Approximate values: calculated results with some random noise added.

Approximate HSE06 predicts the (3+/5+) defect level below the bottom of the conduction band for a N–Li defect pair (N_O–Liᵢ) in monoclinic HfO₂ (P2₁/c) (remark: N_O–Li_i(+5) may not be converged) to be about 4.01 eV.
Based on approximate r2SCAN, the solute segregation energy ΔE_seg referenced to a bulk-like site in Ge for an interstitial O atom at the Si₀.₅Ge₀.₅-on-Ge(001) interface (0.78×10¹⁴ cm⁻²) (remark: the alloy is an ordered stand-in) is estimated at -1.90 eV.
Modelling Ta on Hf's site next to interstitial H in HfZrO4 (Pc, an ordered alloy) with approximate PBE0, one finds that the (1−/0) defect level above the top of the valence band is 4.7 eV.
Within approximate r2SCAN, the lowest energy found at a separation of 4.76 Å relative to the nearest-neighbor pair (charge state +2) for a Nb–Sb defect pair (Nb_Sn–Sb_Sn) in rutile SnO₂ comes to -0.45 eV.
The predicted (1+/3+) defect level above the top of the valence band for an Al–C defect pair (Al_Si–Cᵢ) in 4H-SiC, using approximate r2SCAN, is about -0.55 eV.
For reference, the approximate r2SCAN+rVV10 with HSE06 band edges conduction band offset (MoTe₂ relative to BeSe) for P63/mmc MoTe2(0001) on F-43m BeSe(111)A is -2.88 eV.
What does approximate HSE06 give for the binding energy of the complex (isolated defects minus complex) for neutral defects of an In–Na defect pair (In_Zn–Na_Zn) in ZnO (remark: a level of Na_Zn may be missing)? about 3.4 eV.
The approximate HSE06 number for the (2+/4+) defect level above the top of the valence band of a Si–O defect pair (Si_C–Oᵢ) in 4H-SiC (P6₃mc) (remark: the host may rearrange around Si_C–O_i(+4); Si_C–O_i(+4) may not be converged) is -0.09 eV.
Based on approximate r2SCAN, the interface segregation energy with respect to a bulk-like site in In₀.₅Al₀.₅P for H as an interstitial at the interface of In0.5Al0.5P on In0.5Ga0.5P(001) (1.55×10¹⁴ per cm²) is estimated at -0.10 eV.
The approximate dielectric-dependent hybrid + spin-orbit coupling result for the valence band offset (β-Al₀.₅Ga₁.₅O₃ relative to β-Al₁.₅In₀.₂₅Ga₀.₂₅O₃) of β-Al0.5Ga1.5O3/β-Al1.5In0.25Ga0.25O3 on β-Ga2O3(−201) (remark: this method failed a lab check: barrier for holes) is 0.01 eV.
